Surrogate-model predictions for known or invented materials

Compound  Symmetry  Functional  Remark  Result
(10-14) Ba3HoAlS6 surface  R-3c  ML-r2SCAN+rVV10  -  filled surface states above valence top 0.26 eV
La2Pt3Si5  Ibam  ML-r²SCAN  -  rms Fermi velocity 5.0 ×10⁵ m/s
Mn3As2  P-3m1  ML-r²SCAN  -  interband ε2 (0.5 eV) 19
La5AsSb4  Immm  ML-r2SCAN+rVV10  -  permittivity at 633 nm (ε2) 9
ZnGa4Ni19Sn2Pd10  Pm  ML-r²SCAN  -  interband ε2 (2 eV) 19
NaYRb2Br6  R3  ML-r2SCAN+rVV10 shifted to the HSE06 gap  -  refractive index at 589 nm (along c) 1.7
non-crystalline Al–Sn–Si–Ca–O (19.3 at.% Al, 8.7 at.% Sn, 6 at.% Si, 3.8 at.% Ca and 62.2 at.% O)  -  ML-r2SCAN+rVV10  a learned potential made the glass  mean coordination of the cations 4.9
Ba3Mn2TiO9  P-3m1  ML-r2SCAN+U and HSE06  -  ionic permittivity 47